These calculated values have been blurred a little, so none is exact.

Q: What is the approximate r2SCAN+rVV10 with HSE06 band edges Schottky barrier Φn for a Pr(0001) contact to BaCu2O2(100) (remark: this method failed a lab check: a barrier's change between two metals on one substrate; 4f levels left out)? A: 0.13 eV.
The Schottky barrier Φn obtained with approximate r2SCAN with HSE06 band edges for a Ti5Si3/F-terminated diamond(100) stack (remark: this method failed its lab check) is 0.33 eV.
With approximate r2SCAN with hybrid band edges, the electron injection barrier for the a-Hf0.7Ta0.3O2.15/Si interface (remark: a learned potential made the glass; this method failed its lab check) is 1.1 eV.
Approximate r2SCAN with HSE06 band edges Schottky barrier Φn for a MoNi3/In2AsP(110) stack (remark: this method failed its lab check): -0.14 eV.
We report the approximate r2SCAN+rVV10 with HSE06 band edges Schottky barrier Φn for a BaAg5(0001) contact to Ga2AsP(100) [zincblende (110)] (remark: this method failed a lab check: a barrier's change between two metals on one substrate) as 1.05 eV.
The approximate r2SCAN with HSE06 band edges number for the Schottky barrier Φn of a HfPt3/6H-SiC(0001) stack (remark: this method failed its lab check) is 0.85 eV.
